Machine-learning estimates, not calculations

With ML-predicted r²SCAN+rVV10, we obtain for tetragonal CoSn2(100) covered by hexagonal Dy(0001) a work of separation per unit area of 2.61 J m-2. Calculations on orthorhombic IrSi(101) covered by hexagonal Ni3N(10-11) with ML-predicted r²SCAN+rVV10 yield a work of separation per unit area of 4.29 J m-2. Calculations on cubic LaTe(100) covered by cubic LaPt2(111) with ML-predicted r²SCAN+rVV10 yield a work of separation per unit area of 1.73 J m-2. With ML-predicted r²SCAN+rVV10, we obtain for cubic SrS(100) covered by α2-Ti3Al(10-10) (remark: this method failed a lab check: work of separation) a work of separation per unit area of 1.11 J m-2. With ML-predicted r²SCAN+rVV10, we obtain for Ca(111)/SrSnO3(001) (remark: this method failed a lab check: a work of adhesion's change between two substrates) an interface separation energy of 3.34 J m-2. Calculations on cubic CsAu(110) covered by hexagonal SrAgP(10-14) with ML-predicted r²SCAN+rVV10 yield a work of separation per unit area of 0.77 J m-2. Calculations on cubic ZrRu(110) covered by γ′-Cu3Al(100) with ML-predicted r²SCAN+rVV10 yield a work of separation per unit area of 3.8 J m-2. Calculations on CuZn(110)/B-terminated Mo2B(001) with ML-predicted r²SCAN+rVV10 (remark: this method has passed no lab check, and failed one on pairs that react) yield an interface separation energy of 3.16 J m-2. Calculations on hcp Os(10-10) covered by B27-TiB(101) with ML-predicted r²SCAN+rVV10 yield a work of separation per unit area of 5.26 J m-2. With ML-predicted r²SCAN+rVV10, we obtain for hexagonal SrPd5(0001) covered by cubic CoSi(111) a work of separation per unit area of 3.78 J m-2. With ML-predicted r²SCAN+rVV10, we obtain for C40 TaGe2(10-11) covered by hexagonal LaCu2(0001) a work of separation per unit area of 2.66 J m-2. Calculations on P63/mmc RhTe(10-10) on P63/mmc YCuO2(11-20) with ML-predicted r²SCAN+rVV10 (remark: this method failed a lab check: work of separation) yield a work of separation per unit area of 0.69 J m-2. With ML-predicted r²SCAN+rVV10, we obtain for tetragonal BiOF(001) covered by monoclinic LaTaO4(001) a work of separation per unit area of 0.8 J m-2. With ML-predicted r²SCAN+rVV10, we obtain for hexagonal YB2(10-11) covered by fcc Rh(100) a work of separation per unit area of 4.32 J m-2. Calculations on tetragonal CuAlS2(110) covered by cubic CsBr(110) with ML-predicted r²SCAN+rVV10 yield a work of separation per unit area of 0.45 J m-2. With ML-predicted r²SCAN+rVV10, we obtain for Fddd Sc2Se3(001) on F-43m InAs(110) a work of separation per unit area of 0.47 J m-2. With ML-predicted r²SCAN+rVV10, we obtain for Fm-3m PtIn2(111) on P63/mcm Ti5Si3(0001) a work of separation per unit area of 2.97 J m-2. Calculations on I4/mmm Ba2SnO4(001) on P63/mmc Sc2O2S(0001) with ML-predicted r²SCAN+rVV10 yield a work of separation per unit area of 0.75 J m-2. With ML-predicted r²SCAN+rVV10, we obtain for tetragonal ZrO2(100) covered by C15 HfMo2(100) (remark: this method failed a lab check: work of separation) a work of separation per unit area of 2.51 J m-2. With ML-predicted r²SCAN+rVV10, we obtain for rhombohedral LiPb(11-20) covered by tetragonal Mo5Si3(101) a work of separation per unit area of 1.88 J m-2. Calculations on cubic ZrC(100) covered by C49 ZrSi2(021) with ML-predicted r²SCAN+rVV10 yield a work of separation per unit area of 2.15 J m-2. With ML-predicted r²SCAN+rVV10, we obtain for tetragonal CaHI(001) covered by hexagonal Tc(10-11) (remark: this method failed a lab check: work of separation) a work of separation per unit area of 0.57 J m-2. Calculations on Ce(001)/TiAl-terminated Ti3AlN(111) with ML-predicted r²SCAN+rVV10 (remark: this method has passed no lab check, and failed one on pairs that react) yield an interface separation energy of 2.82 J m-2. With ML-predicted r²SCAN+rVV10, we obtain for Fd-3m ScNi2(100) on Cmcm CaTi2O4(001) a work of separation per unit area of 2.64 J m-2. With ML-predicted r²SCAN+rVV10, we obtain for orthorhombic YCuS2(100) covered by trigonal Pr2O2S(01-11) a work of separation per unit area of 0.76 J m-2. Calculations on P-3m1 Mg3Sb2(0001) on P-3m1 AgScSe2(10-12) with ML-predicted r²SCAN+rVV10 yield a work of separation per unit area of 1.04 J m-2. With ML-predicted r²SCAN+rVV10, we obtain for B2 TiTc(111) covered by cubic TiW(111) [bcc (111)] a work of separation per unit area of 7.94 J m-2. With ML-predicted r²SCAN+rVV10, we obtain for tetragonal HfO2(001) covered by trigonal CaO2H2(0001) a work of separation per unit area of 0.48 J m-2. With ML-predicted r²SCAN+rVV10, we obtain for tetragonal NbP(001) covered by orthorhombic NiGe(001) a work of separation per unit area of 3.57 J m-2. With ML-predicted r²SCAN+rVV10, we obtain for monoclinic Pt3Si(11-1) covered by cubic Pd3Sn(110) a work of separation per unit area of 3.23 J m-2. Calculations on R-3m Y2C(10-14) on C2/c Cu6Sn5(001) with ML-predicted r²SCAN+rVV10 yield a work of separation per unit area of 2.33 J m-2. Calculations on trigonal Te(10-10) covered by B27-TiB(001) with ML-predicted r²SCAN+rVV10 (remark: this method failed a lab check: work of separation) yield a work of separation per unit area of 2.39 J m-2.